Approximate values: calculated results with some random noise added.

The entry for C migration by the interstitial mechanism in HfZrO4 (Pc, ordered ferroelectric, charge -2) records the approximate DFT-HSE06 E_mig along [1 0 0] as 1.21 eV.
Evaluating the E(Si site, interior of Si) − E(main interface site) for Zn in place of Ge or Si at the interface of Ge on Si(110) (1.59×10¹⁴ per cm²) with approximate DFT-HSE06 gives 0.9 eV.
Within approximate r2SCAN+rVV10 with HSE06 band edges, the band offset VBM(CaF2) − VBM(BaTiO3) for the CaF2(111)/tetragonal BaTiO3(100) heterojunction comes to -3.16 eV.
Approximate r2SCAN+rVV10 with HSE06 band edges band offset VBM(SnSe2) − VBM(PtSe2) for PtSe2 on SnSe2 (remark: this method failed a lab check: barrier for holes): about -0.72 eV.
Approximate DFT-r2SCAN puts the E_seg per defect for a Σ7(123) grain boundary in Cu with O in hole 1 at about -0.88 eV.
Density functional theory with approximate DFT-HSE06 puts the E_bind (neutral pair from neutral constituents, isolated defects minus complex) for the B_C-Sn_C associate in diamond (carbon) at 1.1 eV.
The approximate DFT-r2SCAN number for the solute segregation energy at the strongest trapping site of Mg in Pd at 650 K is -0.09 eV.
The approximate DFT-HSE06 E_bind (neutral pair from neutral constituents, isolated defects minus complex) for the Si_Ga-H_i associate in CuAu-I ordered InGaAs2 (an ordered alloy) is 0.72 eV.
Here the ε(0/+1) − Ev for the Mg_Hf-Y_Hf associate in HfZrO4 (HZO) (Pc, an ordered alloy) (remark: the host may rearrange around Mg_Hf–Y_Hf(+1); Mg_Hf–Y_Hf can rearrange into a lower defect) is given by approximate DFT-HSE06 as about 0.47 eV.
The approximate DFT-HSE06 data give the E_bind (neutral pair from neutral constituents, isolated defects minus complex) for the F_S-Re_Mo associate in molybdenite (molybdenum disulphide) (P6_3/mmc) (remark: the donor level of Re_Mo is probably too deep) as about 0.7 eV.
